{"compound": "IrRu2O7", "space_group": "P2/c", "method": "ML-r²SCAN", "shear elastic modulus [GPa]": 107}